Machine-learning estimates, not calculations

| formula | functional | remark | work of separation [J/m^2] |
|---|---|---|---|
| TaSi$_{2}$(10$\bar{1}$0)/YPt$_{2}$(110) | surrogate r2SCAN+rVV10 | - | 3.72 |
| P6/mmm NbB2(10-11) on Fm-3m Mg2Si(110) | surrogate r2SCAN+rVV10 | this method failed a lab check: work of separation | 2.26 |
| R-3m Ti8C5(0001) on Fm-3m Ag(111) | surrogate r2SCAN+rVV10 | - | 3.33 |
| MgAg(110)/CaF$_{2}$(110) | surrogate r2SCAN+rVV10 | this method failed a lab check: work of separation | 0.7 |